Values estimated by a neural network for real and hypothetical materials.

Within ML-r²SCAN+rVV10, amorphous Si₀.₇₃Y₀.₂₇O₁.₈₆₅ (remark: a learned potential made the glass) is found to have a formation energy of -3.20 eV per atom.
Within ML-r²SCAN+rVV10, glassy niobium-germanium-tellurium (9 at.% Nb, 32 at.% Ge and 59 at.% Te) (remark: a learned potential made the glass) is found to have a formation energy of -0.02 eV per atom.
amorphous Ge32In20Te48 was studied in ML-r²SCAN+rVV10 (remark: a learned potential made the glass), where its formation energy equals -0.07 eV per atom.
Within ML-r²SCAN+rVV10, glassy Si33.7Ti1.8O51.6N12.9 (remark: a learned potential made the glass) is found to have a formation energy of -2.52 eV per atom.